Rough figures, taken from calculations and perturbed at random

approximate DFT-HSE06 run on HfZrO4 in Pc, nearest-neighbor Al_Hf–Ta_Hf pair, ordered mixed crystal finished: ε(+1/0) − E_v = 0.92 eV
approximate DFT-HSE06 run on β-Si3N4, nearest-neighbor C_N–C_N pair finished: ε(0/−2) − E_v = 3.16 eV